Estimates, from a fitted model

For each compound: ML-estimated compression modulus [gigapascals]; ML-estimated atomic volume [Å³]
YBCo 100, 14.86
Ho0.0118Y0.5762Lu0.392Bi0.02VO4 140, 13.25
Ca3YbCe3SbO13 130, 13.93
LiAg3(PtO3)2 110, 12.66
orthorhombic Mg0.9428Ca0.0192Al0.098Si0.94O2.989 (Pnma) 190, 9.53
HoSrO3 120, 15.04
KGe0.1Au5.57 100, 20.3
Cs4HgF6 25, 24.1